Estimates, from a fitted model

Columns: ML-estimated average atomic volume [Å³]; ML-estimated Debye temperature Θ_D [K]; ML-estimated highest phonon frequency [THz]
C7H8NBrO3 = 10.50, 270, 101
F5Li7N2Se2 = 12.54, 380, 30.2
Bi7H8CuIN2O = 18.80, 150, 54.8
EuO4SrY (No. 19) = 14.86, 400, 18.3
Sr2Tb (No. 139) = 46.9, 140, 3.24
Gd6WS12 = 21.8, 270, 11.8
Sr0.1Mn0.9Sb2F12 = 14.59, 230, 20.9
NiCrF6 = 11.80, 380, 18.8
NaSmTeSe = 29.6, 210, 5.18
SiCd2S4 = 22.5, 250, 16.0
Ru5Ni3 = 12.67, 480, 7.80
NaMgP = 21.4, 430, 9.93
CuBiPtSe3 = 22.6, 180, 6.50
Ba2YSbW2O12 = 14.05, 340, 27.0
ZnZrO3 (zinc zirconate) = 11.49, 500, 20.6
Tl7H10C2O12N3 = 13.79, 160, 88.5
Cd3Pb2S2 = 25.4, 140, 7.42
Li4AlAg2IO4 = 14.46, 300, 25.9
Ba3Er2O5F2 = 17.60, 320, 17.8
SmCrSe2.91N0.09 = 21.3, 270, 9.09
HfCH7N4F5 = 10.12, 270, 102
K1.8Na0.2CuAs (No. 63) = 27.5, 200, 9.10
BaH6C2S8O3 = 16.63, 210, 84.8
DyCo2MoO6 = 11.44, 410, 22.8
ErSc2BrO4 = 15.19, 410, 20.6
Pr3Fe5S12 = 20.2, 290, 11.5
Nb2Ge0.8C0.2N = 13.23, 450, 18.8
Nb3.93Ge0.07 = 18.05, 270, 6.57
V2CrB2 = 9.66, 860, 22.6
CaLi2O7V2 = 12.83, 440, 28.4
Na3Ti2Mo5O16 = 11.14, 530, 24.0
Eu2As2Se5 = 26.6, 190, 7.00